- VNi4Pt (P21/m, No. 11): ML-r²SCAN ΔHf -0.20 eV per atom
- InZr2SiN5 (Cm, No. 8), (021) slab, from the bulk band edges: ML-r²SCAN E_vac − E_VBM 5.01 eV
- MgZnCd4Bi2S9 (P21/m, No. 11): ML-r2SCAN and r2SCAN+rVV10 high-frequency dielectric constant 7.15
- Sr2NiSbAu3O9 (R-3m, No. 166): ML-r²SCAN average electron effective mass 1.30 m0